Machine-learning estimates, not calculations

compound & symmetry & system & theory & remark & result \\
\hline
monoclinic HfO$_2$ & - & complex of Cu at the Hf position and Zr at the Hf position & ML-predicted HSE06 hybrid DFT & shallow levels aren't counted & ε(1+/0) − E$_v$ 0.52 eV \\
α-Al2O3 & R-3c & Sn on Al's site next to interstitial H & ML-estimated HSE06 hybrid DFT & shallow levels aren't counted & ε(0/1−) − E$_v$ 6.48 eV \\
ordered Hf$_{0.5}$Zr$_{0.5}$O$_2$ & Pc & complex of As at the O position and Ca at the Zr position, modeled as an ordered alloy & ML-estimated HSE06 hybrid DFT & shallow levels aren't counted & ε(3+/1+) − E$_v$ 2.18 eV \\
hexagonal GaN & - & complex of Cu at the Ga position and Sn at the Ga position & ML-predicted HSE06 hybrid DFT & shallow levels aren't counted & ε(0/1−) − E$_v$ 1.34 eV \\
4H-SiC & - & complex of H in an interstitial position and Li in an interstitial position & ML-HSE06 hybrid DFT & shallow levels aren't counted & ε(2+/0) − E$_v$ 1.22 eV \\
α-quartz SiO$_2$ & - & complex of As at the O position and Sr at the Si position & surrogate HSE06 hybrid DFT & shallow levels aren't counted & ε(2+/1+) − E$_v$ 1.55 eV \\
β-Ga2O3 & C2/m & S on O's site next to interstitial Cr & ML-predicted HSE06 hybrid DFT & shallow levels aren't counted & ε(4+/3+) − E$_v$ 1.02 eV \\
diamond cubic Si & - & complex of Cr in an interstitial position and Ni in an interstitial position & ML-HSE06 hybrid DFT & shallow levels aren't counted & ε(1+/0) − E$_v$ 1.06 eV \\
MgO & Fm-3m & La on Mg's site next to interstitial Co & ML-predicted HSE06 hybrid DFT & shallow levels aren't counted & ε(3+/2+) − E$_v$ 2.5 eV \\
hexagonal La$_2$O$_3$ & P$\bar{3}$m1 & complex of Ge at the La position and Cu in an interstitial position & ML-HSE06 hybrid DFT & shallow levels aren't counted & ε(4+/3+) − E$_v$ 0.5 eV \\
wurtzite AlN & P6$_3$mc & complex of Br at the N position and K in an interstitial position & estimated HSE06 hybrid DFT & shallow levels aren't counted & ε(1+/1−) − E$_v$ 5.32 eV \\
HfSiO4 & I41/amd & C on O's site next to interstitial O & surrogate HSE06 hybrid DFT & shallow levels aren't counted & ε(3+/2+) − E$_v$ 2.1 eV \\
rhombohedral LaAlO$_3$ & R$\bar{3}$c & complex of Lu at the La position and Ta at the La position & estimated HSE06 hybrid DFT & shallow levels aren't counted & ε(0/1−) − E$_v$ 5.08 eV \\
zincblende InP & - & complex of Be at the In position and F at the P position & surrogate HSE06 hybrid DFT & shallow levels aren't counted & ε(1+/1−) − E$_v$ 1.25 eV \\
2H-WSe$_2$ & - & complex of N at the Se position and Si at the Se position & ML-predicted HSE06 hybrid DFT & shallow levels aren't counted & ε(0/1−) − E$_v$ 0.49 eV \\
beta-Si$_3$N$_4$ & - & complex of Ta at the Si position and a vacancy on the N sublattice & surrogate HSE06 hybrid DFT & shallow levels aren't counted & ε(0/1−) − E$_v$ 3.67 eV \\
2H-MoS$_2$ & P6$_3$/mmc & complex of Se at the S position and Sr at the Mo position & ML-estimated HSE06 hybrid DFT & shallow levels aren't counted & ε(0/1−) − E$_v$ 0.44 eV \\
cubic Y$_2$O$_3$ & Ia$\bar{3}$ & complex of Si at the O position and Zn at the Y position & ML-estimated HSE06 hybrid DFT & shallow levels aren't counted & ε(3+/1+) − E$_v$ 2.98 eV \\
cubic AlAs & - & complex of P at the Al position and Zn at the Al position & ML-predicted HSE06 hybrid DFT & shallow levels aren't counted & ε(1+/0) − E$_v$ 1.46 eV \\
monoclinic ZrO$_2$ & P2$_1$/c & complex of Be at the Zr position and I at the O position & surrogate HSE06 hybrid DFT & shallow levels aren't counted & ε(3+/1+) − E$_v$ 0.84 eV \\
C & Fd$\bar{3}$m & complex of a substitutional As dopant and Ni in an interstitial position & ML-predicted HSE06 hybrid DFT & shallow levels aren't counted & ε(2+/1+) − E$_v$ 0.82 eV \\
zincblende GaAs & - & complex of As on the Ga site and a vacancy on the Ga sublattice & ML-estimated HSE06 hybrid DFT & shallow levels aren't counted & ε(1−/2−) − E$_v$ 1.19 eV \\
CuAu-I ordered InGaAs2 & P-4m2 & Ag on Ga's site next to Ba on In's site, an ordered alloy & ML-estimated HSE06 hybrid DFT & shallow levels aren't counted & ε(0/1−) − E$_v$ 0.19 eV \\
h-BN & P63/mmc & Be on B's site next to Ga on B's site & surrogate HSE06 hybrid DFT & shallow levels aren't counted & ε(0/1−) − E$_v$ 1.2 eV \\